Estimates for ideal, clean interfaces

Formula; Functional; Remark; Ideal work of separation (W_sep) [J m⁻²]
molybdenum(110)/strontium oxide (100) stack; surrogate r2SCAN+rVV10; this method failed a lab check: work of separation; 1.14
Fm-3m Ac(100) on P63/mmc Re(0001); surrogate r2SCAN+rVV10; -; 2.97
CoPt(100)/ditellurium pentoxide (001) stack; surrogate r2SCAN+rVV10; this method failed a lab check: work of separation; 1.82
V3B4(001)/sodium hydride (100) stack; surrogate r2SCAN+rVV10; this method failed a lab check: work of separation; 1.32